According to ML-r²SCAN, Sr2CdTeO6 (P21/c) (at 300 K) has a lattice thermal diffusivity of 0.97 mm²/s. At the ML-r²SCAN level, NaBiF4 (I41/a) (at 300 K) shows a lattice thermal diffusivity of 0.55 mm²/s. According to ML-r2SCAN+rVV10, Ba₃SeS₂ (P-3m1) (at 300 K) has a lattice thermal diffusivity of 4.2 mm²/s. According to ML-r2SCAN+rVV10, In₂TeS₂ (C2/m) (at 300 K) has a lattice thermal diffusivity of 1.04 mm²/s. According to ML-r²SCAN, Ca₃Al₂P₄ (Pnnm) (at 300 K) has a lattice thermal diffusivity of 3.00 mm²/s. At the ML-r²SCAN level, Na₂GeO₃ (Pmmn) (at 300 K) shows a lattice thermal diffusivity of 2.05 mm²/s. At the ML-r²SCAN level, Al₄C₂TeS (I-4) (at 300 K) shows a lattice thermal diffusivity of 12.5 mm²/s. According to ML-r2SCAN+U, In2SiO4 (Pnma) (at 300 K) has a lattice thermal diffusivity of 2.23 mm²/s. At the ML-r²SCAN level, Mg₂ZnTe₃ (Cm) (at 300 K) shows a lattice thermal diffusivity of 6.8 mm²/s. At the ML-r²SCAN level, Li2Sn(OH)6 (P21/c) (at 300 K) shows a lattice thermal diffusivity of 1.81 mm²/s. At the ML-r²SCAN level, Ba₆PdO₈ (Pm) (at 300 K) shows a lattice thermal diffusivity of 0.71 mm²/s. According to ML-r²SCAN, Na₂(SO₃)(SO₄) (Cm) (at 300 K) has a lattice thermal diffusivity of 0.45 mm²/s.